# Approximate values from a learned model for possibly hypothetical materials

Calculations on triclinic Fr3HgMn2I9 [P-1] with ML-r2SCAN+U+rVV10 yield a largest spin moment within a sphere of 4.53 μB.
With ML-r2SCAN meta-GGA, we obtain for hexagonal FeHf3S6 [P6322] a largest spin moment within a sphere of 3.24 μB.
Calculations on cubic HfMn4Al [F-43m] with ML-r2SCAN meta-GGA yield a largest spin moment within a sphere of 2.84 μB.
With ML-r2SCAN+U, we obtain for Tl2VCu2PO8 [P21] a largest spin moment within a sphere of 0.68 μB.
With ML-r2SCAN meta-GGA, we obtain for trigonal HfTa3Cr8 [P3m1] a largest spin moment within a sphere of 0.67 μB.
Calculations on TiCuGaGe [Pmmm] with ML-r2SCAN meta-GGA yield a largest spin moment within a sphere of 0.37 μB.
With ML-r2SCAN+rVV10, we obtain for monoclinic MnGa2Sb12Ru [C2/m] a largest spin moment within a sphere of 3.81 μB.
Calculations on tetragonal Fe3Co3Sn4BrCl [I4/mmm] with ML-r2SCAN meta-GGA yield a largest spin moment within a sphere of 2.66 μB.
With ML-r2SCAN meta-GGA, we obtain for monoclinic SrV6Al2 [C2/m] a largest spin moment within a sphere of 1.41 μB.
With ML-r2SCAN meta-GGA, we obtain for tetragonal Ti4MoPt3 [P4/mmm] a largest spin moment within a sphere of 0.50 μB.
With ML-r2SCAN meta-GGA, we obtain for monoclinic TiCr6Nb2 [C2/m] a largest spin moment within a sphere of 2.28 μB.
With ML-r2SCAN meta-GGA, we obtain for orthorhombic ZrMn2BP [Cmcm] a largest spin moment within a sphere of 2.05 μB.